ML-r2SCAN+rVV10 with HSE06 band edges predicts that a cubic LiZnP(110)/monoclinic In₂Ge₂O₇(110) junction has a barrier height for holes going from the film to the substrate of 3.54 eV.
ML-r2SCAN+rVV10 with HSE06 band edges gives a tetragonal AgInSe₂(110)/trigonal SiO₂(101̄0) junction a barrier height for holes going from the film to the substrate of 3.29 eV.